Compound	Space group	Functional	Result
Y5Zn12Ag3Sn6Os	P21/m	ML-r²SCAN	imaginary dielectric function ε_2 (interband only) at 5 eV 7.10
CuMnInTe3	Cm, monoclinic	ML-r²SCAN	magnon energy bandwidth 16.8 meV
Eu4Ga2N	I4_1/amd, tetragonal	ML-r²SCAN	density of states at the Fermi level 0.91 per eV per atom
Ho4Co7Si6	Im-3m	ML-r²SCAN	visible light transmittance of a 10 nm film 21.2 %
Rb6BaLa8Pb2Se4S16	P2/c, monoclinic	ML-r²SCAN+rVV10	DOS effective mass m*_DOS (holes) 3.09 m_e
ScRh5In2	Immm	ML-r²SCAN	solar absorptance α_s (opaque) 35.7 %
Ca3RhIn	C2/m	ML-r²SCAN	imaginary dielectric function ε_2 (interband only) at 2 eV 12.2
K3Cu12As8	C2, monoclinic	ML-r²SCAN	lattice vibrational free energy at 1000 K -448 meV/atom